Estimated by a model fitted to DFT

Calculations on Pm-3m TmAu(110) on Fd-3m C(100) with ML-r2SCAN+rVV10 (remark: this method failed a lab check: work of separation) yield a work of interfacial separation of 2.92 J m-2.